Machine-learning estimates for real and hypothetical materials

formula & symmetry & theory & estimated bandgap [eV] \\
\hline
Cr2V2OF6 & Fd-3m & ML-hybrid DFT (HSE06) & 2.2 \\